crystalline Ni3W on amorphous HfO2 by ML-r2SCAN (remark: a learned potential made the glass) → unrelaxed work of separation 2.40 J/m²
La3Si3Cl2 (No. 12) by ML-r2SCAN+rVV10 → formation energy -1.51 eV/atom